Surrogate-model predictions

surrogate r2SCAN+rVV10 predicts that P63/mmc La(0001) on Pm-3m TiIr3(100) has a work of separation of 4.2 J/m².

surrogate r2SCAN+rVV10 gives the Fm-3m Ir (111)/I4/mcm Hf2Ge (112) interface a work of separation of 4.77 J/m².

surrogate r2SCAN+rVV10 gives Pmmn Cu3Ge(100) on P-3m1 La2O3(0001) (remark: this method failed a lab check: work of separation) a work of separation of 0.74 J/m².

surrogate r2SCAN+rVV10 predicts that the P63/mmc Ta2GaC (0001)/Pm-3m Sr3BiN (110) interface (remark: this method failed a lab check: work of separation) has a work of separation of 1.32 J/m².

surrogate r2SCAN+rVV10 predicts that the Fddd TiGe2 (010)/P213 FeSi (110) interface (remark: this method failed a lab check: work of separation) has a work of separation of 2.75 J/m².

surrogate r2SCAN+rVV10 predicts that the P42/mnm FeGa3 (111)/P63mc BeO (10-10) interface has a work of separation of 0.81 J/m².

surrogate r2SCAN+rVV10 predicts that Fm-3m Al(100) on R-3c GaF3(11-20) (remark: this method failed a lab check: work of separation) has a work of separation of 1.51 J/m².

surrogate r2SCAN+rVV10 predicts that the C2/m Nb2Se (001)/P63/mmc PtSn (10-10) interface has a work of separation of 1.06 J/m².

surrogate r2SCAN+rVV10 predicts that the P6/mmm YSi2 (10-10)/Cmcm TiSi2 (010) interface has a work of separation of 2.59 J/m².

surrogate r2SCAN+rVV10 predicts that the P-6m2 GaSe (0001)/R-3m AgScO2 (01-12) interface has a work of separation of 0.41 J/m².

surrogate r2SCAN+rVV10 gives the P63/mmc V2GaC (0001)/Pm-3m LaMg (110) interface a work of separation of 2.92 J/m².

surrogate r2SCAN+rVV10 gives I4/mcm W2B(001) on Pm-3m VRh3(100) a work of separation of 6.92 J/m².

surrogate r2SCAN+rVV10 gives Rh (001) on YVO4 (110) (remark: this method failed a lab check: a work of adhesion's change between two substrates) a work of separation of 1.32 J/m².

surrogate r2SCAN+rVV10 gives the Pm-3m ThRh3 (111)/R-3m B13C2 (01-12) interface a work of separation of 4.43 J/m².

surrogate r2SCAN+rVV10 predicts that the Fm-3m CrN (100)/Cmc21 Al4CO4 (010) interface has a work of separation of 1.44 J/m².

surrogate r2SCAN+rVV10 gives the P4/nmm Ta2Se (001)/P-3m1 MgBr2 (0001) interface (remark: this method failed a lab check: work of separation) a work of separation of 0.28 J/m².